Estimates for ideal, clean interfaces

surrogate r2SCAN+rVV10 predicts that Co2MnSi (110) covered by HfIr3 (110) has an interfacial work of separation of 5.15 J/m2.
surrogate r2SCAN+rVV10 gives FeRh (110) covered by TiAl3 (112) an interfacial work of separation of 3.86 J/m2.
surrogate r2SCAN+rVV10 predicts that the Hf (0001)–W2C (101) interface (remark: this method has passed no lab check, and failed one on pairs that react) has an interfacial work of separation of 4.77 J/m2.
surrogate r2SCAN+rVV10 predicts that CuInS2 (103) covered by monoclinic MoO2 (100) (remark: this method failed a lab check: work of separation) has an interfacial work of separation of 1.21 J/m2.
surrogate r2SCAN+rVV10 gives InSb (100) covered by NaH (100) an interfacial work of separation of 0.44 J/m2.
surrogate r2SCAN+rVV10 predicts that hexagonal NbN (10-12) covered by LaRh (111) has an interfacial work of separation of 3.44 J/m2.
surrogate r2SCAN+rVV10 predicts that Pmmn TaNi3(010) on I4/mcm Ir3Si(101) has an interfacial work of separation of 5.32 J/m2.
surrogate r2SCAN+rVV10 predicts that CoPt (101) covered by Ti2AlC (0001) has an interfacial work of separation of 5.23 J/m2.
surrogate r2SCAN+rVV10 predicts that NaBr (100) covered by CdSiAs2 (110) has an interfacial work of separation of 0.24 J/m2.
surrogate r2SCAN+rVV10 gives FeGa3 (101) covered by CaMg2N2 (0001) an interfacial work of separation of 1.45 J/m2.
surrogate r2SCAN+rVV10 gives CuAu(101) on N-ended TaN(0001) (tungsten carbide structure) (remark: this method has passed no lab check, and failed one on pairs that react) an interfacial work of separation of 2.07 J/m2.
surrogate r2SCAN+rVV10 predicts that Lu2Si2O7 (110) covered by Mn2Au (001) (remark: this method failed a lab check: work of separation) has an interfacial work of separation of 1.27 J/m2.
surrogate r2SCAN+rVV10 predicts that AlInN2 (100) [wurtzite (11-20)] covered by CsAu (110) has an interfacial work of separation of 0.74 J/m2.
surrogate r2SCAN+rVV10 predicts that Pm-3n V3Si(100) on P-6m2 TaN(10-10) has an interfacial work of separation of 2.93 J/m2.
surrogate r2SCAN+rVV10 predicts that Y4C5 (110) covered by Pt3Ge2 (100) has an interfacial work of separation of 3.12 J/m2.
surrogate r2SCAN+rVV10 gives NbRuSb (110) covered by YB12 (110) (remark: this method failed a lab check: work of separation) an interfacial work of separation of 3.32 J/m2.
surrogate r2SCAN+rVV10 predicts that MgAl2C2 (0001) covered by orthorhombic BaTiO3 (100) has an interfacial work of separation of 2.2 J/m2.
surrogate r2SCAN+rVV10 predicts that Im-3m W(100) on P63/mmc BaAgP(10-10) (remark: this method failed a lab check: work of separation) has an interfacial work of separation of 1.8 J/m2.
surrogate r2SCAN+rVV10 gives SrZn2As2 (0001) covered by HfO2 (010) [Pbca] an interfacial work of separation of 0.91 J/m2.
surrogate r2SCAN+rVV10 predicts that tetragonal YSi2 (001) covered by HfN (100) has an interfacial work of separation of 2.04 J/m2.
surrogate r2SCAN+rVV10 gives V3Sn (110) covered by NbPd3 (101) an interfacial work of separation of 5.53 J/m2.
surrogate r2SCAN+rVV10 gives Ca3BiN (110) covered by VH2 (110) (remark: this method failed a lab check: work of separation) an interfacial work of separation of 1.73 J/m2.
surrogate r2SCAN+rVV10 predicts that LiTl (100) covered by LuIr2 (111) has an interfacial work of separation of 2.56 J/m2.
surrogate r2SCAN+rVV10 predicts that MnIr (112) covered by Co2MnAl (100) has an interfacial work of separation of 4.23 J/m2.
surrogate r2SCAN+rVV10 gives V(110) on ReB2(10−10) (rhenium diboride structure) (remark: this method has passed no lab check, and failed one on pairs that react) an interfacial work of separation of 6.39 J/m2.
surrogate r2SCAN+rVV10 gives P42/nmc ZrO2(101) on Fd-3m MgRh2O4(111) an interfacial work of separation of 1.44 J/m2.
surrogate r2SCAN+rVV10 gives YbIn (100) covered by NiB (010) an interfacial work of separation of 2.51 J/m2.
surrogate r2SCAN+rVV10 gives trigonal SiO2 (10-10) covered by Ti2GaN (0001) (remark: this method failed a lab check: work of separation) an interfacial work of separation of 3.83 J/m2.
surrogate r2SCAN+rVV10 gives Ta2Te3 (20-1) covered by Ti3Se4 (10-10) an interfacial work of separation of 0.94 J/m2.
surrogate r2SCAN+rVV10 gives GaSb (110) covered by Mo2C (101) (remark: this method failed a lab check: work of separation) an interfacial work of separation of 2.27 J/m2.
surrogate r2SCAN+rVV10 predicts that I-4 Zr3Te(101) on P-1 Nb2Se9(010) (remark: this method failed a lab check: work of separation) has an interfacial work of separation of 3.09 J/m2.
surrogate r2SCAN+rVV10 predicts that CsICl2 (11-20) covered by Nb4O5 (100) (remark: this method failed a lab check: work of separation) has an interfacial work of separation of 1.95 J/m2.